These calculated values have been blurred a little, so none is exact.

Modelling Co migration by the vacancy mechanism in Ta (Im-3m, bcc, on Ta's site, paired with a vacancy of Ta) with approximate r²SCAN, one finds that the vacancy formation energy is 2.87 eV.
Approximate r²SCAN puts the vacancy formation energy for Mo migration by the vacancy mechanism in Ru (P63/mmc, hcp, on Ru's site, paired with a vacancy of Ru) at about 3.10 eV.
Method: approximate r²SCAN; property: vacancy formation energy; structure: Mo-vacancy-assisted migration of Mo-site Re in bcc Mo; value: 3.2 eV.
For a system consisting of Ta-vacancy-assisted migration of Ta-site Sn in bcc Ta, the approximate r²SCAN vacancy formation energy is about 2.80 eV.
At the approximate r²SCAN level, the vacancy formation energy for Pt-vacancy-assisted migration of Pt-site Sn in fcc Pt is about 0.27 eV.
The vacancy formation energy that approximate r²SCAN assigns to Au-vacancy-assisted migration of Au-site Co in fcc Au is 0.3 eV.
Density functional theory with approximate r²SCAN puts the vacancy formation energy for W-vacancy-assisted migration of W-site Co in bcc W at 3.7 eV.
With approximate r²SCAN, the vacancy formation energy for Al-vacancy-assisted migration of Al-site Ge in fcc Al is 0.82 eV.
Here the vacancy formation energy for Ni-vacancy-assisted migration of Ni-site W in fcc Ni is given by approximate r²SCAN as about 1.6 eV.
The table lists the approximate r²SCAN vacancy formation energy for Mo migration by the vacancy mechanism in Ni (Fm-3m, fcc, on Ni's site, paired with a vacancy of Ni) as 1.30 eV.
